compound  theory  ΔG$_{seg}$ (bulk → GB) [eV]
S in Ni at 500 K  ML-DFT-r2SCAN  -1.26
H in Al at 550 K  ML-DFT-r2SCAN  -0.20
Re in Cu at 500 K  ML-DFT-r2SCAN  -0.26
Sb solute in Ag at 400 K  ML-DFT-r2SCAN  -0.20
Mg in Ni at 700 K  ML-DFT-r2SCAN  -0.56
Na in Mo at 600 K  ML-DFT-r2SCAN  -1.15
S solute in Ti at 650 K  ML-DFT-r2SCAN  -0.49
Zn solute in Au at 500 K  ML-DFT-r2SCAN  -0.18
Sc solute in Cu at 900 K  ML-DFT-r2SCAN  -0.78
Li solute in Al at 550 K  ML-DFT-r2SCAN  -0.22
Tl solute in Ag at 600 K  ML-DFT-r2SCAN  -0.24
Na solute in Al at 500 K  ML-DFT-r2SCAN  -0.82
Ga in Cu at 450 K  ML-DFT-r2SCAN  -0.23
Mn solute in Pd at 700 K  ML-DFT-r2SCAN  -0.01
Br solute in Al at 450 K  ML-DFT-r2SCAN  -1.65
N solute in Ni at 600 K  ML-DFT-r2SCAN  -0.85
Hg solute in hcp Co at 550 K  ML-DFT-r2SCAN  -0.64
Y solute in hcp Co at 600 K  ML-DFT-r2SCAN  -1.37
Cu in Rh at 600 K  ML-DFT-r2SCAN  -0.24
F in Co at 650 K  ML-DFT-r2SCAN  -1.28
Nb solute in Ni at 450 K  ML-DFT-r2SCAN  -0.62
Cr in Mo at 400 K  ML-DFT-r2SCAN  -0.46
O solute in Co at 900 K  ML-DFT-r2SCAN  -0.98
Mn solute in Al at 500 K  ML-DFT-r2SCAN  -0.10
F in Al at 500 K  ML-DFT-r2SCAN  -0.77
Sr in Co at 450 K  ML-DFT-r2SCAN  -2.00
Cr in Mo at 900 K  ML-DFT-r2SCAN  -0.37
Sb solute in Ag at 500 K  ML-DFT-r2SCAN  -0.18
La in Rh at 450 K  ML-DFT-r2SCAN  -1.81
N solute in Ni at 800 K  ML-DFT-r2SCAN  -0.81
Hf solute in Ag at 650 K  ML-DFT-r2SCAN  -0.09